Estimates, from a fitted model

ML-estimated surface electron affinity [electron volts]:
Kr0.95Ce0.05 is 1.44
Br1 Cl6 K4 Nd1 is 1.06
Rh2 Se3 is 4.83
Zr3P0.04N3.96 is 2.19
Bi2 Cs3 Sb3 is 2.39
CH5O2GeCl3 is 2.99
Ca0.8Ba0.2S is 2.16
Li2 Rb1 Sb1 is 1.89